Rough figures, taken from calculations and perturbed at random

- monoclinic HfO2, nearest-neighbour pair of Lu occupying one Hf site and the O monovacancy: approximate HSE06 0/-1 level relative to the VBM 4.36 eV
- 4H-SiC (P63mc), nearest-neighbor pair of a H_i interstitial and N at a C site: approximate HSE06 +2/0 level, VBM-referenced 0.81 eV